| crystal | functional | equilibrium interface separation d_eq [Å] |
|---|---|---|
| MnP-type nickel monosilicide (111)–scandium trialuminide (111) interface | ML-r²SCAN+rVV10 | 1.75 |